# Neural-network predictions for materials that may not exist (not first-principles results)

| Formula | Space group | Theory | Bulk modulus B [GPa] |
|---|---|---|---|
| orthorhombic ordered YIn0.5Al2.5 | Amm2 | ML-r2SCAN | 75 |